1. ZrSi₂(010) [Cmcm] grown on MoO₂(101) [P4₂/mnm]: ML-r²SCAN+rVV10 (remark: this method failed a lab check) interfacial work of separation 3.2 J/m2
2. Li2BeCl4 (space group Im-3m): ML-DFT (r2SCAN) (remark: without LO-TO splitting) highest-frequency Γ mode without LO–TO splitting 560 1/cm